Approximate values from a learned model for known or invented materials (not simulated directly).

ML-r2SCAN predicts that MgNi4AgSn2Ge2 [P2] has a total density of states (TDOS) at E_F of 0.39 per eV per atom.
ML-r2SCAN predicts that Al2Co2Si3 [P-1] has an ω_p,min of 2.6 eV.
ML-r2SCAN+U gives Fe2V3BO11 [P3] (at 300 kelvin) a phonon frequency below which 50% of the heat is carried of 60 cm⁻¹.
ML-r2SCAN gives InTiIr2 [P4/mmm] an interband contribution to ε_2 at 1 eV of 17.
ML-r2SCAN+rVV10 with HSE06 band edges gives C2/m CuAl(11-2) on I-43m Ca4Ga6O13(100) (remark: this method failed a lab check) a hole Schottky barrier of 4.0 eV.
ML-r2SCAN+rVV10 gives Y4GeTe2Se [Imma] a DOS(E_F) of 0.37 per eV per atom.
ML-r2SCAN shifted to the HSE06 gap predicts that BiLu3O3 [C2/m] has an optical absorption coefficient for vertical transitions at a wavelength of 589 nm of 13 per μm.
ML-r2SCAN+rVV10 shifted to the HSE06 gap gives NaBaAs [P4/nmm] a direct-transition absorption onset at α = 1 × 10⁴ cm⁻¹ of 1.4 eV.
ML-r2SCAN gives Re4Rb9Cs3O20 [Pm] a DOS effective mass m*_DOS (holes) of 18 mₑ.
ML-r2SCAN predicts that In4Au4La3 [Immm] has a 550 nm reflectance of 54 %.
ML-r2SCAN predicts that NiCaSi2O6 clinopyroxene (at 300 kelvin) has a thermal-conductivity-weighted median phonon group velocity of 3.9 km s⁻¹.
ML-r2SCAN predicts that VSi3SbAs2O14 [P-62c] has a C11 of 115 GPa.
ML-r2SCAN gives In2RuMg [P4/nmm] a reflectance trough wavelength of 455 nm.
ML-r2SCAN gives Al3AgSr2 [Cm] a heat of formation with spin-orbit effects included of -0.3 eV/atom.
ML-r2SCAN+U predicts that VSi2B2O8 [P-3] has an E(lowest non-FM order) − E(FM) of -2 meV per magnetic atom.
ML-r2SCAN and r2SCAN+rVV10 predicts that W2TiK2S2O7 [R3] has an ionic part of the relative permittivity of 5.
ML-r2SCAN gives MoCeRb2O6 [Fm-3m] (at 300 kelvin) an off-diagonal contribution to lattice thermal conductivity in percent of 11.
ML-r2SCAN+rVV10 gives KSb6O3NH2Cl2 [P-1] a Young's modulus E of 23 GPa.
ML-r2SCAN+rVV10 gives Ca6Se5 [C2/m] a heat of formation with spin-orbit effects included of -2.1 eV/atom.
ML-r2SCAN+SOC gives V2CaCs2Se7 [P2_1/c] a k-linear spin-splitting coefficient of the valence band of 0.000 eV Å.
ML-r2SCAN gives Cs3MnF5 [I4/mcm] an asymptotic Curie temperature of -7 K.
ML-r2SCAN+rVV10 shifted to the HSE06 gap predicts that C11H7Cl3Si2O [P-1] has an Abbe number (ν_d) of 19.
ML-r2SCAN+rVV10 predicts that In2LaMgTe4 [P2/m] has a luminous transmittance of a 10 nm thick film of 40 %.
ML-PBE0 gives Ag2HfGeO5 [R3m] an estimated smallest direct gap of 3.3 eV.
ML-r2SCAN predicts that Sn2Ni9Zr [P4/mmm] has a C33 of 261 GPa.
ML-r2SCAN predicts that ZnMg6Sb [Amm2] has a CIELAB lightness L* of 90.
ML-r2SCAN predicts that PbKFrO3 [Cmcm] has a hole eff. mass (c direction) of 2.3 mₑ.
ML-r2SCAN gives In3CuRhZr3 [P-6] a v_t of 2.6 km s⁻¹.
ML-r2SCAN gives Ag8Ru3Ca3 [Pc] a reflectance trough wavelength of 547 nm.
ML-r2SCAN gives Sc4NiPd2Au [R-3m] a reflectance at the local minimum of the reflection spectrum of 27 %.
ML-r2SCAN predicts that GaPt2CuO6 [Cmmm] has a C11 of 377 GPa.
ML-r2SCAN+rVV10 with HSE06 band edges predicts that a Li-on-Ce substitution (LiCe) in Th3CeS8 [R-3] (at the chemical potential limit most favorable to the defect) (remark: further charges may be stable) has a defect formation energy at the valence band maximum (q = +1) of 1.8 eV.